Estimates, from a fitted model

# ML-estimated formation enthalpy per atom [eV/atom]; ML-estimated Young's modulus [GPa]; ML-estimated atomic volume [Å³]; ML-estimated bulk modulus B [GPa]
Ge0.88In0.12 | 0.03 90 21.9 67
CsAlH2CO5 | -2.0 50.0 12.64 33
KO2Tb | -3.0 132 16.37 90
NaCd2 | -0.12 32.5 24.4 29
holmium monoxide | -3.1 218 13.78 150
LiPdNi2 | -0.15 136 12.25 130
C5I5O | 0.19 12.7 26.6 10
Ti3As4 | -0.9 159 17.62 100
ClDyS | -2.5 54 25.5 42
KNaO | -1.4 51 17.13 40
Cl5FeSr | -1.8 27.1 25.9 23
thallium oxyfluoride | -1.3 90 13.60 120
NbAlV2 | -0.21 152 15.26 160
GeRb4S4 | -1.3 19.8 31.7 18
DyFO | -4.2 188 13.18 140
NiAu2Cl8 | -0.49 22.3 24.9 15
Ga2Te | -0.27 52 25.3 38
Au3Bi | 0.03 63 19.64 110
InMnSe7Tl3 | -0.41 33.7 27.6 27
Ge3Hf3O19Sm2Ti2 | -3.1 174 12.25 160
Re3Te7Br7 | -0.31 29.6 30.5 21
BaMo2S2O11 | -2.0 60 14.46 36
Al2Mg4Xe | -0.18 67 22.7 45
NBr | 0.23 11.1 28.0 7.5
FNNi2 | -0.75 171 9.91 160
monoclinic H8O8Ru (C2/c, no. 15) | -0.9 21.4 9.78 16
F4KTb | -4.0 72 15.05 62
GePd3 | -0.49 157 14.40 180
F3SSe2Y3 | -3.2 100 20.4 73
cesium ozonide | -0.68 16.8 21.4 16
trigonal Cr3Se2 (P-3m1, no. 164) | -0.46 94 16.14 79
Ag2CeS3 | -1.1 55 22.0 58